Estimates, from a fitted model

# ML-estimated bandgap [eV]; ML-estimated linear thermal expansion coefficient [10⁻⁶/K]; ML-estimated elastic modulus E [GPa]; ML-estimated ε_0
SnK2As4 | 1.0, 25.2, 29.0, 12.6
Ho2Sn0.1Ti1.9O7 | 3.6, 9.6, 259, 79
AgS2Tm | 2.5, 11.7, 66, 14.7
Pr(InSe2)3 | 1.0, 13.9, 56, 21.9
Bi2HoO5Rb | 2.8, 12.7, 75, 23.1
K2BaSe2 [Ibam] | 3.2, 24.3, 29.2, 8.4
Ga2S0.03O2.97 | 4.9, 6.2, 221, 11.4
Pd3Hf3Sb4 | 0.38, 11.5, 138, 40.9